According to ML-r²SCAN with HSE06 band edges, Se on F's site in RaTaF7 (P21/m) (remark: further charges may be stable) has a transition level above valence band (+1/0) of 3.82 eV. At the ML-r²SCAN with HSE06 band edges level, N on O's site in KBePO4 (Pna21) (remark: further charges may be stable) shows a transition level above valence band (+1/0) of 1.10 eV. According to ML-r²SCAN with HSE06 band edges, Cl on O's site in MgCdO2 (Cm) (remark: further charges may be stable) has a transition level above valence band (+1/0) of 2.35 eV. According to ML-r²SCAN with HSE06 band edges, Gd on the Na site in orthorhombic NaBSe2 (Pna21) (remark: further charges may be stable; 4f levels left out) has a transition level above valence band (+1/0) of 2.25 eV. At the ML-HSE06 hybrid DFT level, a missing Ag atom in hexagonal La3AgSiTe7 (P63) (remark: further charges may be stable) shows a transition level above valence band (+1/0) of 0.14 eV. At the ML-HSE06 hybrid DFT level, Ge on the Al site in C54 RuAl2 (remark: further charges may be stable) shows a transition level above valence band (+1/0) of 0.53 eV. According to ML-HSE06 hybrid DFT, Ni on the Sc site in monoclinic ScGa7N8 (Cm) (remark: further charges may be stable) has a transition level above valence band (+1/0) of 0.07 eV. At the ML-HSE06 hybrid DFT level, O vacancy in MgSc2O4 (Cmcm) (remark: further charges may be stable) shows a transition level above valence band (+1/0) of 4.33 eV.